CdBeSe2 (Pmc21) | ML-DFT (r2SCAN) | mh*: 0.68 m_0